# Predictions of a model fitted to DFT for materials that may not exist

Q: What does ML-r²SCAN+rVV10 give for the Ti-terminated Ti$_{2}$AlC(0001)–Ir(001) interface (remark: this method failed a lab check)?
A: The work of separation is 6.6 J/m².

Task: estimate the ML-r²SCAN result for a (101) slab of scandium molybdenum germanide (Sc$_{2}$Mo$_{3}$Ge$_{4}$) [Pnma].
Answer: surface energy 1.6 J/m2